Within ML-r2SCAN, MnNaO8Se2 (space group P-1) is found to have a magnon energy bandwidth of 3 meV.
Within ML-r2SCAN+rVV10, CrH25C17N7O3F6 (space group R-3) is found to have a magnon energy bandwidth of 1.3 meV.
Within ML-r2SCAN, TiFeCoSi2 (space group I-4m2) is found to have a magnon energy bandwidth of 88 meV.
Within ML-r2SCAN, CuGaO8Pt2 (space group I-4m2) is found to have a magnon energy bandwidth of 145 meV.